- junction between Al$_{0.6875}$Ga$_{0.3125}$As$_{0.3125}$P$_{0.6875}$ and GaAs, (001) orientation, at the in-plane lattice constant of GaAs: ML-HSE06+SOC (remark: this method failed a lab check) conduction band offset E$_c$(GaAs) − E$_c$(Al$_{0.6875}$Ga$_{0.3125}$As$_{0.3125}$P$_{0.6875}$) 0.1 eV